{"formula": "Ni2(TeO3)F2", "sg": "Pnma", "xc": "ML-r2SCAN+U", "c_V(298 K) [J/(g K)]": 0.489}
{"formula": "orthorhombic HgP2", "sg": "Pna21", "xc": "ML-DFT (r2SCAN)", "c_V(298 K) [J/(g K)]": 0.253}
{"formula": "monoclinic BaHgSe2", "sg": "P21", "xc": "ML-r2SCAN+rVV10", "c_V(298 K) [J/(g K)]": 0.196}
{"formula": "KMnSbIO3", "sg": "P21/c", "xc": "ML-r2SCAN+U", "c_V(298 K) [J/(g K)]": 0.384}